Surrogate-model predictions (not first-principles results):

Compound  Symmetry  Case  Functional  Remark  Result
cubic Sc4Pt7Zn6  Im-3m  -  ML-r2SCAN  probably metallic, and in good metals electrons carry most of the heat  minimum lattice thermal conductivity 0.768 W/m-K
junction between Al0.6875Ga0.3125As0.5Sb0.5 and InGaP (93.75% In) on a (110) InP substrate  -  -  ML-HSE06 with spin–orbit coupling  -  estimated energy gap of Al0.6875Ga0.3125As0.5Sb0.5 1.52 eV
orthorhombic Ba2LaInS5  Cmc21  -  ML-r²SCAN+rVV10  -  estimated band-gap deformation potential dE_g/d ln V 0.17 eV
cubic CuPt4Se8  F-43m  -  ML-r2SCAN  -  interband ε2 at 1.5 eV 11.7
hexagonal Nb2Ir3Sn  P63/mmc  -  ML-PBEsol  -  highest magnetic moment on any atom 0.215 Bohr magnetons
rhombohedral MgMnF6  R-3m  -  ML-r²SCAN+U+rVV10  -  me*[001] 3.6 mₑ
rhombohedral LaGa2Ag2Sn2  R-3m  -  ML-r2SCAN  -  Debye temperature TD 194 K
triclinic C10H14Cl8O2  P-1  -  ML-r²SCAN+rVV10  -  energy spacing of the two uppermost valence bands 0.042 eV
orthorhombic Ag2Ti3TeBi6  Amm2  -  ML-r2SCAN  -  wavelength of the reflectance dip 481 nm
orthorhombic Ba3Al2F12  Pnnm  O_{F} defect, optimal growth conditions for forming the defect  ML-r²SCAN with HSE06 band edges  further charges may be stable  E_form at the VBM (q = -1) 4.85 eV
SrLaGaZn  P4mm  -  ML-r2SCAN  -  bare conduction-electron plasma energy Ep 3.56 eV
monoclinic CuTaTe2  P21/m  -  ML-r2SCAN  -  FM stabilisation energy against the most favourable competing order -2 meV per magnetic atom